Estimates from a network trained on simulations for known or invented materials

Ba₂RuCuGa₆ in No. 166 | ML-r2SCAN | position of the lowest plasmon resonance 12.2 eV
GaCu4Ni3Ge3 in I4mm | ML-r2SCAN | magnetic moment per atom 0.000 Bohr magnetons per atom
Ho₂ReC₂ in No. 62 | ML-r2SCAN | ρλ along the worst axis 36.5 ×10⁻¹⁶ Ω m²
Sr₄Cr₅ZnP₆ in No. 71 | ML-r2SCAN | 550 nm reflectance 34.3 %
aluminium tungstate in No. 113 | ML-r2SCAN | 66 component of the elastic stiffness tensor in Voigt notation 63.8 GPa
CoPd₂Al₃ in No. 123 | ML-r2SCAN | imaginary dielectric function ε2 (interband only) at 0.75 eV 21.8
Sc₃Pd₄ in No. 148, neutral Sc vacancy (V_Sc), Sc-rich growth conditions | ML-r2SCAN | change in total magnetization 0.01 μB
LaWBO₆ in No. 4 | ML-r2SCAN | estimated lowest direct bandgap 4.36 eV
KLiS in No. 194 | ML-r²SCAN+rVV10 and r²SCAN | hole polaron stabilization energy 139 meV
NaTl₅I₆ in No. 12 | ML-r²SCAN+SOC | valence-band spin-splitting coefficient α 0.0000 eV Å
SrPd₄As₃ in No. 123 | ML-r2SCAN | spectral width of the hyperbolic regime 0.000 eV
MgPtAlSi in No. 12 | ML-r2SCAN | imaginary dielectric function ε2 (interband only) at 3 eV 16.9
FeCuPd₂As₂ in No. 47 | ML-r2SCAN | maximum on-site magnetic moment 2.29 μB
Rb3Tl2NiCl11 in P21/c | ML-HSE06 | birefringence magnitude 0.031
RbAgCoMnSe₃ in No. 12 | ML-r2SCAN | energy advantage of parallel spin alignment over the best alternative arrangement -157 meV per magnetic atom
TlZnVF₆ in No. 74 | ML-r²SCAN+U shifted to the HSE06 gap | 589 nm birefringence 0.025
Ba₈Zn₄₀Pt₃Rh₃Au₂ in No. 225 | ML-r2SCAN | imaginary dielectric function ε2 (interband only) at 0.5 eV 106
Sr₂TaPt₉ in No. 123 | ML-r2SCAN | 66 component of the elastic stiffness tensor in Voigt notation 82.8 GPa
film of LaCuOS(001) (P4/nmm) on TbMg(100) (Pm3̄m) | ML-r²SCAN+rVV10 | smallest cross-interface atomic separation 2.52 Å
SrZrZn in No. 63 | ML-r2SCAN | 650 nm reflectance 53.1 %
CaLa₂V₂O₈ in No. 14 | ML-r²SCAN+U | 44 component of the elastic stiffness tensor in Voigt notation 53.4 GPa
RbAgSeO₄ in No. 14 | ML-r²SCAN shifted to the HSE06 gap | estimated optical absorption onset relative to Eg 0.766 eV
yttrium orthoniobate in No. 15 | ML-r2SCAN | elastic anisotropy (universal index) 0.74
t-barium tin tetrafluoride, (001) slab | ML-r²SCAN+rVV10 | mean in-plane tensile surface stress 0.04 N/m